Approximate values from a learned model for materials that may not exist (not calculations):

We ran ML-r2SCAN+rVV10 with HSE06 band edges on R-3 CaPtF6(01-12) on P-4m2 Ga2AsP(100) [zincblende (110)], fit 3 and found that its band offset VBM(CaPtF6) − VBM(Ga2AsP) is -3.8 eV.

When the rhombohedral antimony telluride (0001)/monoclinic tantalum pentoxide (110) heterojunction is calculated with ML-r2SCAN+rVV10 with HSE06 band edges, the band offset VBM(Sb2Te3) − VBM(Ta2O5) is 2.1 eV.

We ran ML-r2SCAN+rVV10 with HSE06 band edges on the tetragonal mercuric iodide (001)/cubic silicon(110) heterojunction and found that its band offset VBM(HgI2) − VBM(Si) is -0.7 eV.

We ran ML-r2SCAN+rVV10 with HSE06 band edges on the monoclinic InGa3N4(010) [wurtzite (11-20)]/chalcopyrite copper aluminum ditelluride (001) heterojunction, fit 3 and found that its band offset VBM(InGa3N4) − VBM(CuAlTe2) is -1.0 eV.

When the trigonal gallium phosphate (10-12)/rhombohedral RbLaSe2(10-14) heterojunction is calculated with ML-r2SCAN+rVV10 with HSE06 band edges, the band offset VBM(GaPO4) − VBM(RbLaSe2) is -3.0 eV.

When the α-CaF2(111)/monoclinic SrBiO3(011) heterojunction is calculated with ML-r2SCAN+rVV10 with HSE06 band edges, the band offset VBM(CaF2) − VBM(SrBiO3) is -5.0 eV.

We ran ML-r2SCAN+rVV10 with HSE06 band edges on the cubic rubidium sulfide (111)/layered perovskite Ca3Ti2O7(100) heterojunction and found that its band offset VBM(Rb2S) − VBM(Ca3Ti2O7) is 0.7 eV.

When the M-GdNbO4(010)/cubic gallium nitride (110) heterojunction is calculated with ML-r2SCAN+rVV10 with HSE06 band edges (remark: 4f levels left out), the band offset VBM(GdNbO4) − VBM(GaN) is -1.9 eV.